Estimates, from a fitted model

For each compound: ML-estimated rigidity [GPa]; ML-estimated bulk modulus [GPa]
F7 Fe2 K1 is 28.2, 48
Ti1 V1 Y1 [Im-3m] is 27.0, 72
As1 C1 Zr2 is 101, 170
Tb0.92Er0.08 is 22.8, 40
Si0.34Ti3Ge0.66C2 is 133, 180
Mn4 O5 Pr12 S18 is 35.1, 79
B1 Ba3 F7 O1 is 21.7, 54
Ba0.92Ni4Sb8.4Sn3.6 is 43.0, 78